Si-Ba-Ge-Ti-O glass (cation ratio Si:Ba:Ge:Ti = 58:34:6:2); ML-r2SCAN with HSE06's shift (remark: a learned potential made the glass; this method failed a lab check); predicted optical band gap (Tauc): 5.5 eV
B₂₅.₆Y₈.₄Si₈O₄₀.₇N₁₇.₄ glass; ML-r2SCAN with HSE06's shift (remark: a learned potential made the glass; this method failed a lab check); predicted optical band gap (Tauc): 5.0 eV
amorphous Al55Si45 oxynitride with 50% N; ML-r2SCAN with HSE06's shift (remark: a learned potential made the glass; this method failed a lab check); predicted optical band gap (Tauc): 4.9 eV
amorphous In18Ta82; ML-r2SCAN with HSE06's shift (remark: a learned potential made the glass; this method failed a lab check); predicted optical band gap (Tauc): 2.6 eV